Machine-learning estimates, not calculations

Crystal	Space group	System	Functional	Remark	Result
polar orthorhombic HfO2	-	palladium interstitial migration, neutral charge state	estimated DFT-r2SCAN	-	migration barrier 1.41 eV
3C-SiC	-	yttrium interstitial migration, 3+ charge state	ML-DFT-HSE06	-	migration barrier 2.97 eV
monoclinic ZrO2	-	Ba_Zr-Ta_Zr pair	ML-DFT-HSE06	-	binding energy for Ba_Zr (q = 0) + Ta_Zr (q = +1) ⇌ (Ba_Zr-Ta_Zr) (q = +1) (positive if bound) 0.22 eV
α-Al2O3	R-3c	Li on Al's site next to Y on Al's site	ML-estimated DFT-HSE06	shallow levels aren't counted	(0/−) acceptor level below the conduction band 6.71 eV